Estimates, from a fitted model

Columns: ML-estimated refraction index; ML-estimated Debye temperature Θ_D [kelvins]; ML-estimated highest phonon frequency [cm^-1]; ML-estimated band gap [eV]; ML-estimated thermal conductivity [W/(m K)]
La3Al5S12 (lanthanum aluminum sulfide), 2.4, 338, 488, 3.24, 1.64
Cs6MnCr4I18Br2, 2.4, 113, 231, 1.34, 0.422
Ba4TaBiO8 (Cmmm), 2.2, 287, 704, 3.00, 0.94
Ba2CO3, 1.8, 245, 1326, 4.32, 1.86
NiClF, 1.8, 304, 484, 4.06, 5.1
Bi3FeO6 (P-1), 2.5, 259, 649, 2.16, 1.70
NaK2GeF6, 1.4, 354, 558, 5.13, 1.76
LiErTe2O8, 1.9, 398, 817, 3.69, 3.18
NH4FeCl3, 1.7, 286, 2068, 3.48, 1.69
NH4FeF3, 1.5, 405, 2413, 3.98, 1.99
BaBr2(S2O)2, 2.0, 174, 977, 3.41, 1.03
La3BSe3O3, 2.5, 263, 1023, 2.05, 1.92
SrSmFeCdO5, 2.2, 392, 662, 2.13, 2.68
ordered RbTe0.5S1.5, 2.1, 154, 385, 2.26, 0.70
Nd3SBr3O6, 1.9, 272, 1011, 4.88, 1.33
PbSi0.53Ti0.47O3, 2.2, 312, 1015, 3.54, 1.78
Ni6As2W3O20, 2.1, 462, 925, 2.95, 3.49
Sr0.95Ba0.05Ca5O6 (strontium barium calcium oxide), 1.8, 570, 456, 6.25, 6.5
LiNdF4 (lithium neodymium fluoride), 1.5, 373, 446, 10.17, 4.09
KH2PSeO3, 1.7, 272, 2519, 5.03, 1.01
Mg3Pb2S14W3, 2.6, 199, 504, 2.03, 1.27
LiAl0.13Fe0.87Si2O6, 1.8, 650, 1099, 3.01, 5.3
ZnWO3F2, 1.8, 330, 981, 4.30, 2.06
Pr2GaCrO6 (praseodymium gallium chromium oxide), 2.2, 488, 706, 3.06, 3.21